## ordered CdSe$_{0.5}$S$_{0.5}$ (Pmc2$_{1}$), neutral point defect $\mathrm{V_{Se}}$, Se-rich conditions
ML-r²SCAN+rVV10 results
defect formation energy: 2.9 eV

## MnP$_{2}$S$_{8}$ (P-1), neutral point defect $\mathrm{V_{S}}$, S-rich conditions
ML-r²SCAN+rVV10 results
defect formation energy: 0.6 eV

## Ta$_{2}$PtS$_{6}$ homobilayer
ML-r²SCAN+rVV10 results
remark: this method failed a lab check
work of separation: 0.34 J/m²

## SbFeTe$_{3}$ homobilayer
ML-r²SCAN+rVV10 results
remark: this method failed a lab check
work of separation: 0.34 J/m²

## amorphous Si70Mg30 oxynitride with 35% N
an ML model of a learned potential results
density: 2.7 g/cm³

## Cs2RbLi6Tl3F24 (P4/nmm, No. 129), at 300 kelvin
ML-DFT-r2SCAN results
isotopically pure lattice thermal conductivity: 0.8 W/(m K)

## gallium-antimony-tellurium glass (44 at.% Ga, 20 at.% Sb and 36 at.% Te)
ML-r²SCAN+rVV10 results
remark: a learned potential made the glass
formation energy: -0.2 eV/atom

## Li$_{3}$Ba$_{2}$F$_{4}$ (R-3m)
ML-r²SCAN, quasi-harmonic to first order results
mean linear thermal expansion at 300 K by r2SCAN: 26 10⁻⁶/K

## BeGeSb2 (I-42d)
ML-HSEsol results
estimated band gap: 0.5 eV

## gallium-antimony-selenium glass (52 at.% Ga, 6 at.% Sb and 42 at.% Se)
ML-DFT-HSE06 results
remark: a learned potential made the glass
estimated gap without tail states: 2.1 eV

## Cs$_{2}$Rh$_{3}$S$_{4}$ (Fmmm)
ML-DFT-HSE06 results
estimated band gap: 1.5 eV

## aluminum(110)/1L-SnO contact
ML-r²SCAN+rVV10 with HSE06 band edges results
remark: this method failed a lab check
electron barrier: 1.6 eV

## Y$_{3}$CuS$_{5}$ (Pnma)
ML-DFT-r2SCAN results
shear modulus: 36 GPa

## barium bismuthate (111)/titanium dioxide (110) (P4$_{2}$/mnm)
ML-r²SCAN+rVV10 results
remark: this method failed a lab check
work of separation: 1.4 J/m²

## junction between β-(Al$_{x}$Ga$_{1-x}$)$_{2}$O$_{3}$ (x = 0.375) and β-AlGaO$_{3}$ on a (010) β-Al$_{0.25}$In$_{0.25}$Ga$_{1.5}$O$_{3}$ substrate
an ML model of a dielectric-dependent hybrid with spin–orbit coupling results
remark: this method failed a lab check
electron barrier from the first layer into the second: 0.3 eV

## 1L-MoTe$_{2}$ covered by Ta$_{0.6}$Ga$_{0.4}$O$_{2.1}$
ML-r²SCAN with hybrid band edges results
remark: a learned potential made the glass; this method failed a lab check
electron barrier: 0.8 eV